{"compound": "ordered LiAl0.4In0.6Se1.2S0.8", "space_group": "#2", "system": "(1-10) face", "method": "ML-r2SCAN+rVV10", "E_vac − E_VBM [eV]": 5.97}
{"compound": "Cu7P", "space_group": "Fm-3m", "method": "ML-PBEsol", "incompressibility [GPa]": 166}
{"compound": "CuAl5O8", "space_group": "#216", "system": "(110) face, from the bulk band edges", "method": "ML-HSE06", "E_vac − E_VBM [eV]": 5.19}
{"compound": "Hf3RuAl3Ge2", "space_group": "#189", "method": "ML-r2SCAN", "shear modulus [GPa]": 71}
{"compound": "La12Ge2Sb8Se13", "space_group": "I4/mcm", "method": "ML-r2SCAN", "plasma frequency [eV]": 2.75}
{"compound": "Lu4Co4Ge4S5O15", "space_group": "P-1", "method": "ML-HSE06 with spin-orbit coupling where it matters, over all directions", "conduction-band effective mass [m0]": 4.0}
{"compound": "CsAgCl2", "space_group": "#63", "method": "ML-r2SCAN+rVV10", "conduction-band effective mass [m0]": 0.42}
{"compound": "BiB3O6", "space_group": "#14", "system": "Te substitutional on Bi (Te_Bi), at the chemical potential limit most favorable to the defect", "method": "ML-r2SCAN with HSE06 band edges", "remark": "further charges may be stable", "formation energy (E_F = E_g/2) [eV]": 1.20}